# Output of a DFT surrogate for known or invented materials (not first-principles results)

InGaP2(110)–ZrOs2 interface
functional: ML-r²SCAN
interface energy: 0.32 J/m²

O8P2PtSr (space group No. 147)
functional: ML-r²SCAN
mean electron effective mass: 8.3 m_e

AgB16Ni15 (space group No. 8)
functional: ML-r²SCAN
shear modulus: 103 GPa

Mg5TaN4 (space group P2/c), (001) surface
functional: ML-r²SCAN
surface energy: 0.83 J/m2

GeY2 (space group No. 51)
functional: ML-r²SCAN
plasma frequency: 1.60 eV

FeLaO3 (space group No. 62)
functional: ML-r²SCAN+U and HSE06
static dielectric constant: 31.6

Sc5Ti3 (space group P63/mcm)
functional: ML-r²SCAN+rVV10
bulk modulus: 68 GPa

Li7NpO6 (space group No. 146), point defect W_Np
functional: ML-HSE
remark: further charges may be stable
transition level above valence band (+1/0): 2.68 eV

monolayer HfS2 on Mo(110)
functional: ML-r²SCAN+rVV10 with HSE06 band edges
remark: this method failed a lab check
electron barrier: 0.41 eV

In0.4375Al0.1875Ga0.375As0.625P0.375/Si0.75Ge0.25 on Si0.75Ge0.25(001)
functional: ML-HSE06+SOC
remark: this method failed a lab check
hole barrier from the first layer into the second: 0.10 eV

AgZnGaTe3 (space group Cm)
functional: ML-r²SCAN
static dielectric constant: 12.0

CsPrS2 (space group I-42d)
functional: ML-r²SCAN+rVV10
mean electron effective mass: 0.77 m_e

Ca2Pt3Y2 (space group No. 166), (0001)-oriented surface
functional: ML-r²SCAN
surface energy: 0.59 J/m2

AsSe4Y (space group No. 88)
functional: ML-r²SCAN
static dielectric constant: 17.3

CLa6Te5 (space group No. 12), (104)-oriented surface
functional: ML-r²SCAN+rVV10
surface energy: 0.66 J/m2

Ge2OsY (space group No. 63), (001)-oriented surface
functional: ML-r²SCAN
work function: 4.19 eV

VS2 contact to ML phosphorene
functional: ML-r²SCAN+rVV10 with HSE06 band edges
remark: this method failed a lab check
electron barrier: 1.28 eV

SrBe2N2 (space group P-3m1), interstitial N
functional: ML-r²SCAN with HSE06 band edges
remark: further charges may be stable
transition level above valence band (0/-1): 1.41 eV

La (space group No. 194), isolated Ag solute atom
functional: ML-r²SCAN
heat of solution from its element: -0.03 eV

NaLi5Nb2Si8O24 (space group P1)
functional: ML-r²SCANh
estimated band gap: 5.26 eV

AsPSr3 (space group No. 14)
functional: ML-r²SCAN+rVV10
formation energy: -1.29 eV/atom

BiCr3I4Se9Te (space group No. 166), (01-18)-oriented surface
functional: ML-r²SCAN+rVV10
ionization energy: 5.49 eV

In0.875Ga0.125As/In0.6875Al0.125Ga0.1875As on InAs(001)
functional: ML-HSE06+SOC
remark: this method failed a lab check
electron barrier from the first layer into the second: 0.17 eV

β-Al0.5In0.5GaO3/β-AlGaO3 on β-Al0.25In0.25Ga1.5O3(010)
functional: an ML model of a dielectric-dependent hybrid+SOC
remark: this method failed a lab check
electron barrier from the first layer into the second: 1.11 eV

InAsP (P content 18.75%)–In0.1875Al0.8125As0.8125Sb0.1875 heterointerface on InAs0.6875Sb0.3125(001)
functional: ML-HSE06+SOC
remark: this method failed a lab check
hole barrier from the first layer into the second: -0.04 eV

B2CoMnO6 (space group No. 2)
functional: ML-HSE
electronic permittivity: 4.78

amorphous In0.6Tm0.4O1.5 on GaN
functional: ML-r²SCAN with hybrid band edges
remark: a learned potential made the glass; this method failed a lab check; 4f levels left out
electron barrier: -0.83 eV

Sc8HfN6 (space group R-3), (2-1-16) surface
functional: ML-GGA-PBEsol
work function: 2.82 eV

As2Ca3Li2O13Si2 (space group No. 63)
functional: ML-r²SCAN and r²SCAN+rVV10
electronic permittivity: 2.95

Al3CdSb5 (space group No. 17)
functional: ML-HSE
electronic permittivity: 12.4

Li6O6SrTa3 (space group No. 65)
functional: ML-r²SCAN
remark: without LO-TO splitting
highest zone-center phonon frequency: 723 cm-1

amorphous Zr0.57La0.43O1.785
functional: ML-r²SCAN+rVV10
remark: a learned potential made the glass
density: 5.82 g/cm³